Surrogate-model predictions

Within ML-DFT-HSE06, interstitial Ga next to interstitial H in wurtzite GaN (P63mc) (remark: shallow levels aren't counted) is found to have a charge-state transition level (+2/0) referenced to the VBM of 2.55 eV. A germanium–yttrium defect pair (Ge_Hf–Y_Si) in hafnon (HfSiO4) was studied in ML-estimated DFT-HSE06 (remark: shallow levels aren't counted), where its charge-state transition level (+1/0) referenced to the VBM equals 0.71 eV. A defect pair of an aluminum monovacancy and interstitial vanadium in α-Al2O3 was studied in estimated DFT-HSE06 (remark: shallow levels aren't counted), where its charge-state transition level (−1/−2) referenced to the VBM equals 5.57 eV. Within ML-predicted DFT-HSE06, an iodine–strontium defect pair (I_O–Sr_Zr) in monoclinic ZrO2 (#14) (remark: shallow levels aren't counted) is found to have a charge-state transition level (+1/−1) referenced to the VBM of 1.44 eV. A vacancy of Zr next to a vacancy of Zr in HfZrO4 (Pc) (an ordered alloy) was studied in ML-predicted DFT-HSE06 (remark: shallow levels aren't counted), where its charge-state transition level (−6/−8) referenced to the VBM equals 2.58 eV. Within estimated DFT-HSE06, a hafnium–tellurium defect pair (Hf_Ga–Te_O) in beta-Ga2O3 (remark: shallow levels aren't counted) is found to have a charge-state transition level (+5/+3) referenced to the VBM of 0.62 eV. An arsenic–niobium defect pair (As_O–Nb_Y) in bixbyite Y2O3 was studied in ML-DFT-HSE06 (remark: shallow levels aren't counted), where its charge-state transition level (+1/0) referenced to the VBM equals 3.96 eV. A carbon–copper defect pair (C_i–Cu_i) in rutile GeO2 (#136) was studied in surrogate DFT-HSE06 (remark: shallow levels aren't counted), where its charge-state transition level (+3/+2) referenced to the VBM equals 1.68 eV. Within ML-estimated DFT-HSE06, a silver–rhenium defect pair (Ag_Ca–Re_Ca) in fluorite CaF2 (remark: shallow levels aren't counted) is found to have a charge-state transition level (+2/+1) referenced to the VBM of 3.04 eV. A zinc–nickel defect pair (Zn_Mo–Ni_i) in molybdenite (MoS2) (#194) was studied in ML-estimated DFT-HSE06 (remark: shallow levels aren't counted), where its charge-state transition level (0/−1) referenced to the VBM equals 0.38 eV. A phosphorus–lithium defect pair (P_Si–Li_i) in Si was studied in ML-DFT-HSE06 (remark: shallow levels aren't counted), where its charge-state transition level (+2/0) referenced to the VBM equals 0.87 eV. Within estimated DFT-HSE06, a beryllium–titanium defect pair (Be_Al–Ti_Al) in AlAs (remark: shallow levels aren't counted) is found to have a charge-state transition level (0/−1) referenced to the VBM of 1.35 eV. Within ML-DFT-HSE06, interstitial Fe next to interstitial vanadium (V, which isn't a vacancy) in HfO2 (Pca21) (remark: shallow levels aren't counted) is found to have a charge-state transition level (−1/−2) referenced to the VBM of 5.45 eV. Within ML-estimated DFT-HSE06, a germanium–sulfur defect pair (Ge_In–S_O) in bixbyite In2O3 (#206) (remark: shallow levels aren't counted) is found to have a charge-state transition level (+7/+5) referenced to the VBM of 0.41 eV. Within ML-DFT-HSE06, As on B's site next to P on B's site in cubic BAs (F-43m) (remark: shallow levels aren't counted) is found to have a charge-state transition level (+3/+2) referenced to the VBM of 0.06 eV. A chlorine–nitrogen defect pair (Cl_i–N_i) in Ge was studied in ML-DFT-HSE06 (remark: shallow levels aren't counted), where its charge-state transition level (+2/0) referenced to the VBM equals 0.03 eV. Se on Ge's site next to a vacancy of Si in zinc-blende SiGe (F-43m) (an ordered alloy) was studied in ML-predicted DFT-HSE06 (remark: shallow levels aren't counted), where its charge-state transition level (0/−1) referenced to the VBM equals 0.62 eV. A vacancy of N next to interstitial Na in wurtzite AlN (P63mc) was studied in estimated DFT-HSE06 (remark: shallow levels aren't counted), where its charge-state transition level (0/−1) referenced to the VBM equals 4.67 eV. Within surrogate DFT-HSE06, a phosphorus–copper defect pair (P_Si–Cu_i) in 4H-SiC (remark: shallow levels aren't counted) is found to have a charge-state transition level (+2/+1) referenced to the VBM of 2.02 eV. A carbon–chlorine defect pair (C_O–Cl_O) in ZnO was studied in ML-predicted DFT-HSE06 (remark: shallow levels aren't counted), where its charge-state transition level (+3/+1) referenced to the VBM equals 0.36 eV. Within surrogate DFT-HSE06, an aluminum–copper defect pair (Al_Sc–Cu_i) in C-type Sc2O3 (remark: shallow levels aren't counted) is found to have a charge-state transition level (+3/+2) referenced to the VBM of 0.4 eV. Within ML-predicted DFT-HSE06, Mg on B's site next to a vacancy of B in h-BN (P63/mmc) (remark: shallow levels aren't counted) is found to have a charge-state transition level (+1/0) referenced to the VBM of 1.07 eV. A carbon–titanium defect pair (C_As–Ti_Ga) in GaAs was studied in ML-estimated DFT-HSE06 (remark: shallow levels aren't counted), where its charge-state transition level (0/−1) referenced to the VBM equals 0.98 eV. Within ML-DFT-HSE06, a boron–lithium defect pair (B_Si–Li_i) in β-Si3N4 (remark: shallow levels aren't counted) is found to have a charge-state transition level (0/−2) referenced to the VBM of 5.36 eV.